Rough figures, taken from calculations and perturbed at random.

The predicted free energy of segregation to grain boundaries for Au in the Al matrix (T = 750 K), using approximate r2SCAN, is -0.7 eV.
When Se in place of Ge or Si at the interface of Si0.5Ge0.5 on Ge(001) (1.55×10¹⁴ per cm²) (remark: the alloy is an ordered stand-in) is treated with approximate r2SCAN, the segregation energy (from the interior of Si0.5Ge0.5) is about 0.08 eV.
Modelling La3Ti on amorphous HfSiO4 (remark: a learned potential made the glass) with approximate r2SCAN, one finds that the unrelaxed work of separation is about 2.95 J/m².
For reference, the approximate r2SCAN binding energy (positive if they attract) (S_N(+1) + v_Al(0) → S_N–v_Al(+1)) for the vacancy-sulfur pair (VAl–SN) in wurtzite aluminum nitride (P6₃mc) (remark: S_N–v_Al can rearrange into a lower defect; v_Al can rearrange into a lower defect) is 2.1 eV.
In the case of Sb migration by the vacancy mechanism in AlAs (F-43m, zinc-blende, on As's site, paired with a vacancy of As, charge +1) (remark: The lowest form's or the saddle's largest moves, in the smaller cell and then in HSE06, add up to over 0.8 Å, so HSE06's value is less sure), the migration barrier (in all three dimensions) from approximate r2SCAN is 2.41 eV.
Method: approximate HSE06; property: binding energy (positive if they attract) (between neutral defects); structure: the sodium-nitrogen pair (Naᵢ–N_{O}) in α-quartz silica; value: 4.72 eV.
